Estimates from a network trained on simulations for real and hypothetical materials (not simulated directly)

With ML-r²SCAN, we obtain for Sr9Ge4O [I4/m] (remark: without LO-TO splitting) a highest optical phonon frequency at Γ of 264 1/cm.
Calculations on Ni6Fe3Zn9O19 [Cm] with ML-B3LYP yield a static k value of 12.
Calculations on Sb on Sn's site in K2Au2SnS4 [P-1] with ML-HSE (remark: further charges may be stable) yield a (0/−) level relative to the valence band maximum of 1.8 eV.
With an ML model of the study of adsorption in HSE06 (starting from r²SCAN's structures), we obtain for the (10-1) surface of TiNb2MoO10 [P21] an O adsorption energy (HSE06) of 3.2 eV.
With ML-PBEsol with spin–orbit coupling, we obtain for HfInSn [P63mc] a room-temperature resistivity of 31 micro-ohm cm.
With ML-r²SCAN, we obtain for HgPd3F8 [Pm-3m] an effective mass (holes) of 3.2 m0.
With ML-r²SCAN+rVV10 with HSE06 band edges, we obtain for Fe(110)/monolayer PtS2 (remark: this method failed a lab check) a barrier height ΦBn of 1.3 eV.
With ML-r²SCAN, quasi-harmonic to first order, we obtain for Nb2LaBaO8 [P-1] an average linear CTE at 300 K (r2SCAN) of 9 ×10⁻⁶ K⁻¹.
With ML-r²SCAN, we obtain for Rh2RuY5 [Pbam] a plasma energy of 2.5 eV.
Calculations on TiSe2O4 [P42/mbc] with ML-r²SCAN yield an isotopically pure average lattice thermal conductivity at 300 K (r2SCAN, BTE) of 3.1 W/(m·K).
Calculations on Ni(100)/monolayer HfS2 with ML-r²SCAN+rVV10 yield an unrelaxed work of separation W_sep of 1.8 J m⁻².
Calculations on the Bi2Hg (3 0 1) surface [I4/mmm] with an ML model of the study of adsorption in HSE06 (starting from r²SCAN's structures) yield a CO adsorption energy (HSE06) of 0.0 eV.
Calculations on MgxZn1−xO (x = 0.25)/In0.125Al0.625Ga0.25N on GaN(10−10) with ML-HSE06 with spin–orbit coupling (remark: this method failed a lab check) yield a VBM of the first layer relative to the second layer of 0.1 eV.
Calculations on Ga3Pt2Ag5 [C2/m] with ML-r²SCAN yield a compression modulus of 122 GPa.
With ML-r²SCAN, we obtain for the TiMgOF4 (0 1 1) surface [Pbcm] (from the bulk band edges) an IP of 8.7 eV.
With ML-r²SCAN with HSE06's shift, we obtain for amorphous Zn58Zr42 oxide (remark: a learned potential made the glass; this method failed a lab check) a predicted Eg (Tauc) of 4.3 eV.